Estimated by a model fitted to DFT

At the ML-estimated HSE06 level, the B_Hf–V_Hf complex carrying total charge -5 in HfO2 [P21/c] (monoclinic) shows a long-range migration barrier of 2.37 eV.